Approximate values from a learned model for possibly hypothetical materials (not first-principles results).

ML-HSE06 + SOC predicts that In$_{0.25}$Ga$_{0.75}$As$_{0.125}$P$_{0.875}$/In$_{0.90625}$Si$_{0.09375}$, coherently strained to (001)-oriented GaAs (remark: this method failed a lab check) has a conduction-band edge of the second layer above that of the first layer of -0.53 eV.
ML-r2SCAN+rVV10 predicts that ML PbI$_{2}$/Ir (111) has an unrelaxed work of adhesion of 0.45 J/m2.
ML-r2SCAN meta-GGA predicts that AgAlGe2As4 [I-4] has an effective mass (holes) of 0.317 m₀.
ML-r2SCAN+rVV10 gives rhombohedral KDyS$_{2}$ (10$\bar{1}$4) on hexagonal Mg (10$\bar{1}$0), fit 2 (remark: this method failed a lab check) a work of separation W$_{sep}$ of 0.70 J/m2.
ML-r2SCANh gives Ga$_{2}$BeS$_{4}$ [I$\bar{4}$, no. 82] an estimated bandgap of 3.86 eV.
an ML model of the study of adsorption in HSE06 (starting from r2SCAN+rVV10's structures) gives the (10-14) surface of RhPd3Bi8 [R-3] an energy of adsorption of CO from the Heyd–Scuseria–Ernzerhof (HSE06) functional of -1.21 eV.
ML-r2SCAN meta-GGA gives CuNi$_{3}$Y$_{2}$P$_{4}$ [P$\bar{4}$m2, no. 115] a G of 66 GPa.
ML-r2SCAN meta-GGA gives VNi$_{2}$ in contact with β-Ga$_{2}$O$_{3}$ (001) an interfacial energy σ of 1.33 J/m2.
ML-r2SCAN meta-GGA predicts that LiCuAl2 [Fm-3m] has an electron-phonon resistivity at 300 K of 10.1 micro-ohm cm.
ML-r2SCAN meta-GGA predicts that the (121) surface of Na5Au4Zn4 [I4/m] has a WF of 3.16 eV.
ML-r2SCAN meta-GGA predicts that Ta$_{3}$B$_{4}$ in contact with Si (001), with interfacial La has an interfacial energy σ of 1.31 J/m2.
ML-r2SCAN+rVV10 predicts that amorphous Hf$_{0.59}$Zn$_{0.3}$Si$_{0.11}$O$_{1.7}$ (remark: a learned potential made the glass) has a Young's modulus of elasticity of 124 GPa.
ML-r2SCAN meta-GGA predicts that LiBSe$_{2}$ [P$\bar{4}$m2, no. 115] (remark: without LO-TO splitting) has a highest optical phonon frequency at Γ of 605 cm^-1.
ML-r2SCAN+rVV10 with HSE06 band edges predicts that cubic CoSi (110)/orthorhombic KAuO$_{2}$ (010) (remark: this method failed a lab check) has an n-SBH of 1.94 eV.
ML-r2SCAN meta-GGA gives AgCaAs(2 1 1) surface [F$\bar{4}$3m, no. 216] a surface formation energy of 0.77 J/m2.
ML-r2SCAN+rVV10 predicts that amorphous Zr82K18 oxide (remark: a learned potential made the glass) has a Young's modulus of elasticity of 108 GPa.
ML-HSE06 + SOC gives ZnS$_{0.3125}$Se$_{0.5}$Te$_{0.1875}$/ZnSe, coherently strained to (001)-oriented Zn$_{0.75}$Cd$_{0.25}$Te (remark: this method failed a lab check) a valence-band edge of the first layer above that of the second layer of 0.16 eV.
ML-r2SCAN+rVV10 with HSE06 band edges predicts that the rhombohedral RbLuS$_{2}$ (10$\bar{1}$4)/cubic ZnO (100) heterojunction has a valence-band edge of the film above that of the substrate of 0.93 eV.
ML-HSE06 hybrid DFT predicts that an aluminum-for-titanium substitution in TiLa$_{2}$O$_{5}$ [Pnma, no. 62] (remark: further charges may be stable) has a charge-state transition level (0/−) referenced to the VBM of 1.02 eV.
ML-r2SCAN meta-GGA gives a dilute Hf impurity in Ti [P6$_{3}$/mmc, no. 194] a solution energy E$_{sol}$ (elemental solute reference) of 0.19 eV.
ML-r2SCAN+rVV10 predicts that the Cu–Si antisite pair in CuLiSiS$_{3}$ [Cc, no. 9] (charge: 0) has a ΔE for site exchange of a nearby atom pair of 2.14 eV.
ML-r2SCAN meta-GGA gives Pt$_{8}$Pd$_{2}$Sn$_{3}$CaBa$_{2}$ [P3, no. 143] (remark: without LO-TO splitting) a highest optical phonon frequency at Γ of 228 cm^-1.
ML-HSE06 hybrid DFT predicts that ZnCu$_{2}$Te$_{3}$ [I$\bar{4}$2m, no. 121] has an estimated bandgap of 0.00 eV.
ML-r2SCAN meta-GGA gives CoLa$_{3}$O(1 0 0) surface [P4/mbm, no. 127] a WF of 2.44 eV.